Calculated results with some random noise added

N at the Se position complexed with N at the Se position in 2H-WSe$_2$ was studied in approximate hybrid DFT (HSE06) (remark: N_Se–N_Se(-1) has its parts in two layers), where its transition level above valence band (0/-1) equals 1.28 eV.
Ca on Ga's site next to interstitial H in β-Ga2O3 [C2/m] was studied in approximate hybrid DFT (HSE06), where its transition level above valence band (+1/0) equals 0 eV.
Within approximate hybrid DFT (HSE06), Mg at the Si position complexed with C at the N position in β-Si$_3$N$_4$ (remark: C_N–Mg_Si(+3) can rearrange into a lower defect; C_N–Mg_Si can rearrange into a lower defect) is found to have a transition level above valence band (+3/+2) of 0.19 eV.
Sr at the Zr position in m-ZrO$_2$ was studied in approximate hybrid DFT (HSE06) (remark: the host may rearrange around Sr_Zr(0)), where its transition level above valence band (0/-2) equals 1.43 eV.
Ti at the Hf position complexed with La at the Hf position in zircon-type HfSiO$_4$ was studied in approximate hybrid DFT (HSE06), where its transition level above valence band (+2/+1) equals 0.37 eV.
Within approximate hybrid DFT (HSE06), Y at the Hf position complexed with Ti at the Hf position in HfZrO$_4$ [No. 7] (alloy in an ordered configuration) is found to have a transition level above valence band (0/-1) of 0.77 eV.
Within approximate hybrid DFT (HSE06), Hf on Al's site next to interstitial H in alpha-Al2O3 [R-3c] is found to have a transition level above valence band (0/-1) of 7.76 eV.
Within approximate hybrid DFT (HSE06), Mn at the Ga position complexed with C at the N position in hexagonal GaN is found to have a transition level above valence band (+1/0) of 1.04 eV.